Compound, Symmetry, Theory, Result
Ga2Nd4O9, P2_1/c, ML-r2SCAN meta-GGA, electronic permittivity by r2SCAN 3.8
BiLiO8W2, P2/c, ML-r2SCAN meta-GGA, electronic permittivity by r2SCAN 4.9
NaEuSi2O5·2H2O, C2/c, ML-HSE06 hybrid DFT, electronic permittivity 2.6
La2ZnO4, Cmce, ML-r2SCAN+U and HSE06, electronic permittivity 4.4
Ba2GaO8VZn2, P4/mmm, ML-r2SCAN meta-GGA, electronic permittivity 5.1
cesium germanium bromide (CsGeBr3), R3m, ML-r2SCAN and r2SCAN+rVV10, electronic permittivity 5.2
ordered NaSe0.5S0.5, P-6m2, ML-r2SCAN meta-GGA, electronic permittivity by r2SCAN 4.1
KLiMo2O4, C2/m, ML-PBEsol+U, electronic permittivity 4.9
Cu2GaInTe4, I-4, ML-r2SCAN and r2SCAN+rVV10, electronic permittivity 12
MgNiO6Te2, C2/c, ML-HSE06 hybrid DFT, electronic permittivity 4.0
FeInO4Zn, P2/m, ML-r2SCAN+U and HSE06, electronic permittivity 4.3
barium nickelate (BaNiO3), P2/m, ML-HSE06 hybrid DFT, electronic permittivity 5.1
F6InTi, P-1, ML-r2SCAN+U and HSE06, electronic permittivity 2.2
LiO6ReSc2, P2_1/c, ML-r2SCAN and HSE06, electronic permittivity 5.0
Al5La9S21, R3, ML-r2SCAN meta-GGA, electronic permittivity 6.0
Al3BiO6, R-3, ML-r2SCAN meta-GGA, electronic permittivity 4.2
(H3O)B(H5O2)F5·2H2O, Pc, ML-HSE06 hybrid DFT, electronic permittivity 1.9
Ca5Lu2O8, Immm, ML-r2SCAN meta-GGA, electronic permittivity by r2SCAN 3.6
GeO7V2, Pnma, ML-HSE06 hybrid DFT, electronic permittivity 3.9
neodymium tantalate (NdTaO4), P2_1/c, ML-HSE06 hybrid DFT, electronic permittivity 4.4
GeKRbSe3, P-1, ML-HSE06 hybrid DFT, electronic permittivity 4.0
Cl30Hg3Np3Tl6W2, I-4, ML-r2SCAN and r2SCAN+rVV10, electronic permittivity 4.1
AcBrFI, R3m, ML-r2SCAN meta-GGA, electronic permittivity 3.6
Ag3Bi9Li2S25Sb6, C2/m, "ML-HSE06, on the structure from r2SCAN+rVV10", electronic permittivity in HSE06 11
Ag2MgSe4Si, I-4, "ML-HSE06, on the structure from r2SCAN", electronic permittivity in HSE06 5.8
MnO2Sr, P2_1/c, ML-HSE06 hybrid DFT, electronic permittivity 3.7
Cd6SSeTe4, P3m1, ML-r2SCAN and r2SCAN+rVV10, electronic permittivity 7.1
CdAlBiTe, Pmn21, ML-r2SCAN and r2SCAN+rVV10, electronic permittivity 11
Zn2SiO4, I-42d, ML-r2SCAN meta-GGA, electronic permittivity 3.2
C5H11MnNO6, P-1, ML-r2SCAN+U and HSE06, electronic permittivity 2.4
K3O6PaPb2, Cc, ML-r2SCAN meta-GGA, electronic permittivity by r2SCAN 4.0
Sr3PdGa10O20, C2/m, ML-r2SCAN meta-GGA, electronic permittivity 3.7